Machine-learning estimates for real and hypothetical materials (not calculations):

ML-HSE06 run on CaVO3 (space group P-1), (001) surface, from the bulk band edges finished: ionization energy = 4.17 eV
ML-r2SCAN+rVV10 with HSE06 band edges run on tetragonal Hf3Te2(001)/rhombohedral BaTiF6(01-12) (remark: this method failed a lab check) finished: electron barrier = 0.72 eV
ML-r²SCAN run on Gd2Cu(SO4)2(TeO3)2 (space group P-1, triclinic), (010) face finished: surface energy = 0.45 J/m2
ML-r²SCAN run on TcSeS (space group Fdd2, orthorhombic) finished: predicted band gap = 0.74 eV
an ML model of a learned potential run on amorphous Sb13As4Te83 finished: density = 5.98 g/cm³
ML-r2SCAN+rVV10 run on LiSi2P3 (space group Cc, monoclinic) finished: formation energy = -0.37 eV/atom
ML-r²SCAN run on intermetallic Be4SnBi (space group I4mm, tetragonal) finished: shear modulus = 28.4 GPa
ML-r2SCAN+rVV10 run on LiLuMg2Cd4Te8 (space group P-3m1, trigonal) finished: predicted band gap = 1.67 eV